Neural-network predictions for possibly hypothetical materials.

We ran ML-HSE06 hybrid DFT on TaAsS2O8 (R-3) and found that its estimated band gap is 4.1 eV.
When K2Ta2SeBr12Cl2 (P1) is calculated with ML-HSE06 hybrid DFT, the estimated band gap is 2.7 eV.
We ran ML-HSE06 hybrid DFT on BaCdAsI (R3m) and found that its estimated band gap is 1.4 eV.
When dysprosium scandium aluminum oxide (Dy3Sc2Al3O12) (Ia-3d) is calculated with ML-DD-r²SCANH (remark: 4f levels left out), the estimated band gap is 7.5 eV.
We ran ML-HSE06 hybrid DFT on Cs2Mn4OF12 (C2/c) and found that its estimated band gap is 2.9 eV.
We ran ML-HSE06 hybrid DFT on lithium magnesium indium sulfide (LiMg2InS4) (I-42d) and found that its estimated band gap is 3.8 eV.
We ran ML-HSE06 hybrid DFT on perovskite NdMnO3 (remark: 4f levels left out) and found that its estimated band gap is 1.6 eV.
When TiFeHg3Sb4As3O24 (P21/c) is calculated with ML-HSE06 hybrid DFT, the estimated band gap is 2.8 eV.
We ran ML-HSE06 hybrid DFT on C6H4Ag2N8 (Pna21) and found that its estimated band gap is 3.6 eV.
When RbAlGeO4 (Pna21) is calculated with ML-HSE06 hybrid DFT, the estimated band gap is 5.7 eV.
When LaY(AsO4)2 (I-4) is calculated with ML-HSE06 hybrid DFT, the estimated band gap is 6.0 eV.
We ran ML-HSE06+D3 on N2TeS2Cl (Pbca) and found that its estimated band gap is 1.5 eV.
We ran ML-HSE06 hybrid DFT on Be3SiPS2Cl3 (Fmm2) and found that its estimated band gap is 4.0 eV.
When lutetium copper antimonide (Lu3Cu3Sb4) (I-43d) is calculated with ML-HSE06 hybrid DFT, the estimated band gap is 0.7 eV.
When Sr2GaTbSe5 (Pnna) is calculated with ML-HSE06 hybrid DFT (remark: 4f levels left out), the estimated band gap is 2.3 eV.
We ran ML-HSE06 hybrid DFT on intermetallic BaIr2Ga2 (I4/mmm) and found that its estimated band gap is 0.0 eV.
We ran ML-HSE06 hybrid DFT on titanium barium sulfide (Ti2BaS4) (C2/m) and found that its estimated band gap is 1.1 eV.
We ran ML-HSE06 hybrid DFT on Ba2AgBS4 (P21/c) and found that its estimated band gap is 3.1 eV.
We ran ML-HSE06 hybrid DFT on KTl4HgB8O16 (P1) and found that its estimated band gap is 2.5 eV.
We ran ML-HSE06 hybrid DFT on PbSnC4As2H16P6 (P1) and found that its estimated band gap is 2.2 eV.
When Cs2Gd3BO4N2 (R-3m) is calculated with ML-DD-r²SCANH with spin-orbit coupling, the estimated band gap is 4.1 eV.
When lithium mercury iodide (LiHgI3) (I-4) is calculated with ML-HSE06 hybrid DFT, the estimated band gap is 2.9 eV.
We ran ML-HSE06 hybrid DFT on FeIn2SiSe6 (Cm) and found that its estimated band gap is 1.8 eV.
When lithium beryllium chloride (Li2BeCl4) (Pmn21) is calculated with ML-HSE06 hybrid DFT, the estimated band gap is 7.7 eV.
When bismuth indium vanadium oxide (BiInV2O8) (P-3m1) is calculated with ML-HSE06 hybrid DFT, the estimated band gap is 4.2 eV.
We ran ML-HSE06 hybrid DFT on C2H24Co2N22O8 (P-1) and found that its estimated band gap is 3.7 eV.
We ran ML-HSE06 hybrid DFT on lutetium zirconium nitride (Lu6Zr13N20) (R-3m) and found that its estimated band gap is 0.0 eV.
We ran ML-HSE06 hybrid DFT on Ga7GeAs3Se4 (Pm) and found that its estimated band gap is 1.4 eV.
When CsMoS2 (P-43m) is calculated with ML-HSE06 with spin-orbit coupling, the estimated band gap is 1.3 eV.
We ran ML-HSE06 hybrid DFT on Lu6TeO12 (R-3) and found that its estimated band gap is 4.6 eV.
When In2SiS3 (P-1) is calculated with ML-HSE06 hybrid DFT, the estimated band gap is 1.6 eV.
When PdSeS (P212121) is calculated with ML-QSGW, the estimated band gap is 1.2 eV.